Output of a DFT surrogate (not calculations):

compound & space group & theory & remark & result \\
\hline
orthorhombic RuSb$_2$(010)/cubic BaO(100) heterostructure & - & ML-r2SCAN+rVV10 with HSE06 band edges & - & VBO (RuSb$_2$ relative to BaO) 0.19 eV \\
bilayer SnSe & - & ML-r2SCAN+rVV10 & this method failed a lab check & work of adhesion (W$_{ad}$) 0.494 J/m² \\
GaFeHg$_2$Se$_2$Br$_2$ & P3m1, no. 156 & ML-hybrid DFT (HSE06) & - & predicted E$_g$ 1.35 eV \\
β-Al$_{0.25}$In$_{0.25}$Ga$_{1.5}$O$_3$/β-(Al$_{0.375}$Ga$_{0.625}$)$_2$O$_3$ (substrate: β-Al$_{0.75}$In$_{0.25}$GaO$_3$(−201)) & - & an ML model of a dielectric-dependent hybrid with spin–orbit coupling & this method failed a lab check & VBO (β-Al$_{0.25}$In$_{0.25}$Ga$_{1.5}$O$_3$ relative to β-Al$_{0.75}$Ga$_{1.25}$O$_3$) 0.23 eV \\
Ta2B on InP(001) & - & ML-DFT (r2SCAN) & - & interfacial energy per unit area (γ$_{int}$) 0.74 J/m² \\
Ra$_2$SrZr$_2$O$_7$ & I4/mmm, no. 139 & ML-hybrid DFT (HSE06) & - & high-frequency dielectric constant 4.00 \\
V$_9$CrIr$_8$Pd$_2$Ru$_4$ & P4mm, no. 99 & ML-DFT (r2SCAN) & - & plasma energy ħω_p 3.71 eV \\
SiGe (Ge content 3.125%)/AlGaAs (Al content 6.25%) (substrate: Ge(110)) & - & ML-HSE06 with spin–orbit coupling & this method failed a lab check & CBO (Al$_{0.0625}$Ga$_{0.9375}$As relative to Si$_{0.96875}$Ge$_{0.03125}$) 0.42 eV \\